- NbIr on GaN(10-10): ML-r2SCAN with HSE06 band edges (remark: this method failed a lab check) electron Schottky barrier 0.85 eV
- Ni3B on InAlAs2(001): ML-r2SCAN with HSE06 band edges (remark: this method failed a lab check) electron Schottky barrier 0.64 eV
- diamond (100) covered by tin: ML-r2SCAN with HSE06 band edges (remark: this method failed a lab check) electron Schottky barrier 4.54 eV
- InGaAs2 (001) covered by Y5Sn3: ML-r2SCAN with HSE06 band edges (remark: this method failed a lab check) electron Schottky barrier -0.30 eV
- silicon (100) covered by ScPd3, with segregated Pt: ML-r2SCAN with HSE06 band edges (remark: this method failed a lab check) electron Schottky barrier 0.55 eV
- N-terminated diamond (100) covered by Be5Au: ML-r2SCAN with HSE06 band edges (remark: this method failed a lab check) electron Schottky barrier 3.29 eV
- HfN on 6H-SiC(000-1): ML-r2SCAN with HSE06 band edges (remark: this method failed a lab check) electron Schottky barrier 0.73 eV
- aluminum nitride (0001) covered by NbIr3: ML-r2SCAN with HSE06 band edges (remark: this method failed a lab check) electron Schottky barrier 3.37 eV
- F-terminated diamond (100) covered by AuIn2: ML-r2SCAN with HSE06 band edges (remark: this method failed a lab check) electron Schottky barrier 1.14 eV
- VNi3 on ZnO(000-1): ML-r2SCAN with HSE06 band edges (remark: this method failed a lab check) electron Schottky barrier 0.20 eV
- SiGe (110) covered by RhSn: ML-r2SCAN with HSE06 band edges (remark: this method failed a lab check) electron Schottky barrier 0.77 eV
- F-terminated diamond (111) covered by scandium diboride: ML-r2SCAN with HSE06 band edges (remark: this method failed a lab check) electron Schottky barrier 1.08 eV
- InGaP2 (001) covered by YIn3: ML-r2SCAN with HSE06 band edges (remark: this method failed a lab check) electron Schottky barrier 0.51 eV
- zinc sulfide (001) covered by ScRh: ML-r2SCAN with HSE06 band edges (remark: this method failed a lab check) electron Schottky barrier 0.86 eV
- diamond (100) covered by YGa2: ML-r2SCAN with HSE06 band edges (remark: this method failed a lab check) electron Schottky barrier 4.21 eV
- cadmium sulfide (0001) covered by YGe: ML-r2SCAN with HSE06 band edges (remark: this method failed a lab check) electron Schottky barrier -0.36 eV